Values estimated by a neural network for known or invented materials.

[ML-r2SCAN+rVV10 with HSE06 band edges] MgAg(100) (Pm-3m)/GdInO3(10-10) (P6_3cm) (remark: this method failed a lab check; 4f levels left out): n-SBH = 0.09 eV
[ML-r2SCAN+rVV10 with HSE06 band edges] Fm-3m GdSb(100) on P63mc AlN(10-10) (remark: this method failed a lab check; 4f levels left out): n-SBH = 2.63 eV
[ML-r2SCAN+rVV10 with HSE06 band edges] TiSe2(0001) (P-3m1)/HfO2(001) (P4_2/nmc) (remark: this method failed a lab check): n-SBH = 2.97 eV
[ML-r2SCAN+rVV10 with HSE06 band edges] LaBi(100) (Fm-3m)/ZnSiN2(100) (Pna2_1) (remark: this method failed a lab check): n-SBH = 2.28 eV
[ML-r2SCAN+rVV10 with HSE06 band edges] MnIr(112) (P4/mmm)/La2O2S(0001) (P-3m1) (remark: this method failed a lab check): n-SBH = 1.55 eV
[ML-r2SCAN+rVV10 with HSE06 band edges] Ta3AlC2(0001) (P6_3/mmc)/Ag2SO4(001) (Fddd) (remark: this method failed a lab check): n-SBH = 0.70 eV
[ML-r2SCAN+rVV10 with HSE06 band edges] P63/mmc Ho(10-10) on P63/mmc WS2(0001) (remark: this method failed a lab check; 4f levels left out): n-SBH = 0.55 eV
[ML-r2SCAN+rVV10 with HSE06 band edges] NbAs(101) (I4_1md)/SiC(100) (F-43m) (remark: this method failed a lab check): n-SBH = 0.43 eV
[ML-r2SCAN+rVV10 with HSE06 band edges] P63/mmc V2GaC(0001) on P-3m1 SrMg2As2(0001) (remark: this method failed a lab check): n-SBH = 0.20 eV
[ML-r2SCAN+rVV10 with HSE06 band edges] Pnma Ru4Si3(001) on P3121 Te(10-10) (remark: this method failed a lab check): n-SBH = 0.32 eV
[ML-r2SCAN+rVV10 with HSE06 band edges] R-3m Sb(01-15) on Fd-3m C(100) (remark: this method failed a lab check): n-SBH = 4.28 eV
[ML-r2SCAN+rVV10 with HSE06 band edges] ZrTe3(001) (P2_1/m)/SrMoO4(101) (I4_1/a) (remark: this method failed a lab check): n-SBH = 3.43 eV
[ML-r2SCAN+rVV10 with HSE06 band edges] Pbam Ru5Si3(100) on Pnma YScO3(110) (remark: this method failed a lab check): n-SBH = 3.01 eV
[ML-r2SCAN+rVV10 with HSE06 band edges] TaN(10-11) (P-62m)/SrY2O4(001) (Pnma) (remark: this method failed a lab check): n-SBH = 1.39 eV
[ML-r2SCAN+rVV10 with HSE06 band edges] R-3m PdCoO2(0001) on P63mc RhN(11-20) (remark: this method failed a lab check): n-SBH = 0.72 eV
[ML-r2SCAN+rVV10 with HSE06 band edges] Zn(0001) (P6_3/mmc)/CaSnO3(01-12) (R-3), coincidence cell 2 (remark: this method failed a lab check): n-SBH = 1.09 eV
[ML-r2SCAN+rVV10 with HSE06 band edges] MnPt(110) (P4/mmm)/InP(110) (F-43m) (remark: this method failed a lab check): n-SBH = 0.25 eV
[ML-r2SCAN+rVV10 with HSE06 band edges] VNi3(112) (I4/mmm)/ZnGeAs2(110) (I-42d) (remark: this method failed a lab check): n-SBH = 0.40 eV
[ML-r2SCAN+rVV10 with HSE06 band edges] ZrGe2(001) (Cmcm)/CdSe(100) (F-43m) (remark: this method failed a lab check): n-SBH = 0.23 eV
[ML-r2SCAN+rVV10 with HSE06 band edges] LaB6(111) (Pm-3m)/PbS(100) (Fm-3m) (remark: this method failed a lab check): n-SBH = -0.32 eV
[ML-r2SCAN+rVV10 with HSE06 band edges] Ru(10-11) (P6_3/mmc)/BaO2(001) (I4/mmm) (remark: this method failed a lab check): n-SBH = 3.16 eV
[ML-r2SCAN+rVV10 with HSE06 band edges] ZrSiS(001) (P4/nmm)/YOF(0001) (R-3m) (remark: this method failed a lab check): n-SBH = 3.53 eV
[ML-r2SCAN+rVV10 with HSE06 band edges] Co2MnSn(110) (Fm-3m)/AgInSe2(110) (I-42d) (remark: this method failed a lab check): n-SBH = -0.41 eV
[ML-r2SCAN+rVV10 with HSE06 band edges] Au(111) (Fm-3m)/SrCN2(11-20) (R-3m) (remark: this method failed a lab check): n-SBH = 3.00 eV